Formula  Symmetry  System  Theory  Surface energy [J/m2]
Hf6 Pt1 Sn2  P-62m, #189  (11-21)-oriented surface  ML-r2SCAN  1.83
Rh1 Ta2 Y2  I4/mmm, #139  (107)-oriented surface  ML-r2SCAN  1.55
Ba3 O7 Sn2  Cmmm, #65  (010)-oriented surface  ML-r2SCAN+rVV10  0.60
Al1 B1 Co1  Cmcm, #63  (010)-oriented surface  ML-r2SCAN  1.60